Estimates for ideal, clean interfaces

formula; theory; remark; work of separation [J m⁻²]
Hf₂S (101̄2) [P6₃/mmc] on Ca₃VN₃ (001) [Cmcm]; ML-r²SCAN+rVV10; this method failed a lab check: work of separation; 2.45